Learned estimates of DFT results for possibly hypothetical materials

formula, symmetry, case, functional, remark, result
Cu2Se4SiZr, Pmn21, "Cu_Zr + Zr_Cu antisite pair, charge: 0", ML-r2SCAN meta-GGA, -, E_f (close antisite pair) 1.78 eV
"I41md TaP(101) on I4/mcm TlInSe2(100), fit 4", -, -, ML-r2SCAN+rVV10 with HSE06 band edges, this method failed a lab check, Schottky barrier Φ_n 0.12 eV
amorphous Si48Al29Th23 oxynitride with 33% N, -, -, an ML model of a learned potential, -, mass density ρ_m 3.91 g/cc
AlH4LiO14P4, P2/m, -, ML-r2SCAN+rVV10, -, m_h* 7.9 m0
Cu2MgSnS4 (copper magnesium tin sulfide), I-42m, "Sb atom occupying a Sn lattice site, in the growth that favours it most", ML-r2SCAN with HSE06 band edges, further charges may be stable, defect formation energy at mid-gap 0.95 eV
AlBi3N20O56, P-1, (1 0 1)-oriented surface, ML-r2SCAN+rVV10, -, γ_surf 0.22 J m⁻²
BeIn2Nd2O7, P-421m, -, ML-r2SCAN meta-GGA, -, static relative permittivity 15.4
Ca12GeO40Sr12Ti7, I-4m2, -, ML-r2SCAN meta-GGA, -, r2SCAN electronic dielectric constant 4.00
Cl7CoCs3, P21/c, -, ML-r2SCAN+U+rVV10, -, enthalpy of formation -1.52 eV/atom
BiOI monolayer contacted by PdBi2, -, -, ML-r2SCAN+rVV10 with HSE06 band edges, this method failed a lab check, Schottky barrier Φ_n -0.48 eV
amorphous TiO2/Nb2O5-doped GeO2 (14.5 mol% TiO2 and 3.6 mol% Nb2O5), -, -, ML-r2SCAN+rVV10, a learned potential made the glass, material density 3.65 g/cc
LaSeCl, P21/c, -, ML-HSE06 hybrid DFT, -, estimated band gap E_g 3.21 eV
amorphous HfO2-doped SiO2 (19 mol% HfO2), -, -, ML-r2SCAN+rVV10, a learned potential made the glass, formation energy -3.08 eV/atom
AgCrP2S6, P2/c, temperature: 300, ML-r2SCAN meta-GGA, -, "Tr(κ_L)/3 of the isotopically pure material at 300 K (BTE, r2SCAN functional) 1.36 W m⁻¹ K⁻¹"
Pt3In/Si(111) metal-semiconductor junction, -, -, ML-r2SCAN with HSE06 band edges, this method failed a lab check, Schottky barrier Φ_n 0.72 eV
Cl3GeI3InSi, P63mc, -, ML-HSE06 hybrid DFT, -, estimated band gap E_g 2.40 eV